Machine-learning estimates, not calculations

Formula	Space group	Case	Method	Remark	Result
cassiterite (tin(IV) oxide)	-	Li_i–Zn_Sn	surrogate DFT-HSE06	shallow levels aren't counted	charge-state transition level (0/+) referenced to the VBM 0.52 eV
alpha-quartz silicon(IV) oxide	-	C_i–Ga_Si	ML-estimated DFT-HSE06	shallow levels aren't counted	charge-state transition level (0/+) referenced to the VBM 3.61 eV
corundum (aluminum(III) oxide)	-	Li_Al–La_Al	ML-DFT-HSE06	shallow levels aren't counted	charge-state transition level (+/2+) referenced to the VBM 0.29 eV
monoclinic zirconium(IV) oxide	-	W_Zr–Sr_Zr	ML-predicted DFT-HSE06	shallow levels aren't counted	charge-state transition level (0/2+) referenced to the VBM 0.88 eV
C	Fd-3m	F on C's site next to interstitial Ni	ML-DFT-HSE06	shallow levels aren't counted	charge-state transition level (0/+) referenced to the VBM 1.91 eV
zinc-blende boron nitride	-	Be_i–Fe_B	ML-predicted DFT-HSE06	shallow levels aren't counted	charge-state transition level (-/0) referenced to the VBM 4.96 eV
HfO2	Pca21	vacancy of O next to interstitial N	estimated DFT-HSE06	shallow levels aren't counted	charge-state transition level (4+/5+) referenced to the VBM 1.1 eV
zinc-blende gallium monophosphide	-	N_i–Al_Ga	estimated DFT-HSE06	shallow levels aren't counted	charge-state transition level (-/0) referenced to the VBM 0.99 eV
hafnium zirconate	Pc	Zr_O–Se_O, an ordered alloy	ML-predicted DFT-HSE06	shallow levels aren't counted	charge-state transition level (4+/6+) referenced to the VBM 2.37 eV
anatase TiO2	I41/amd	interstitial Cl next to interstitial O	surrogate DFT-HSE06	shallow levels aren't counted	charge-state transition level (2+/3+) referenced to the VBM 1.11 eV
ceria (CeO2)	Fm-3m	Cu on Ce's site next to Sc on Ce's site	ML-predicted DFT-HSE06	shallow levels aren't counted	charge-state transition level (2-/-) referenced to the VBM 1.13 eV
wurtzite GaN	P63mc	Ti on Ga's site next to interstitial Li	ML-DFT-HSE06	shallow levels aren't counted	charge-state transition level (+/2+) referenced to the VBM 2.32 eV
beta-trisilicon tetranitride	-	V_N–Sr_Si	estimated DFT-HSE06	shallow levels aren't counted	charge-state transition level (3-/2-) referenced to the VBM 4.67 eV
4H-SiC	P63mc	Te on C's site next to interstitial N	ML-estimated DFT-HSE06	shallow levels aren't counted	charge-state transition level (+/2+) referenced to the VBM 0.3 eV
ZB gallium monoarsenide	-	K_i–Si_Ga	surrogate DFT-HSE06	shallow levels aren't counted	charge-state transition level (0/2+) referenced to the VBM 1.23 eV
calcium difluoride	Fm-3m	P_F–Ge_Ca	ML-estimated DFT-HSE06	shallow levels aren't counted	charge-state transition level (2-/0) referenced to the VBM 6.3 eV
diamond-cubic Ge	Fd-3m	I on Ge's site next to interstitial O	ML-DFT-HSE06	shallow levels aren't counted	charge-state transition level (2+/3+) referenced to the VBM 0.23 eV
zinc-blende aluminium arsenide	-	O_i–P_Al	estimated DFT-HSE06	shallow levels aren't counted	charge-state transition level (+/2+) referenced to the VBM 1.08 eV
B4 zinc monoxide	-	N_i–F_O	surrogate DFT-HSE06	shallow levels aren't counted	charge-state transition level (0/+) referenced to the VBM 0.88 eV
diamond cubic elemental silicon	Fd-3m	complex formed by a vanadium interstitial defect and a Ni interstitial defect	ML-estimated DFT-HSE06	shallow levels aren't counted	charge-state transition level (+/2+) referenced to the VBM 0.29 eV
Si2N2O	Cmc21	Al on Si's site next to Fe on Si's site	ML-estimated DFT-HSE06	shallow levels aren't counted	charge-state transition level (0/+) referenced to the VBM 0.07 eV
hexagonal La2O3	P-3m1	B on La's site next to N on O's site	ML-DFT-HSE06	shallow levels aren't counted	charge-state transition level (5+/7+) referenced to the VBM 0.59 eV
monoclinic gallium sesquioxide	-	Re_Ga–Cl_O	ML-predicted DFT-HSE06	shallow levels aren't counted	charge-state transition level (3+/4+) referenced to the VBM 1.16 eV
indium gallium zinc oxide	P2/m	Fe_i–Nb_Ga, an ordered alloy	ML-DFT-HSE06	shallow levels aren't counted	charge-state transition level (3+/4+) referenced to the VBM 1.18 eV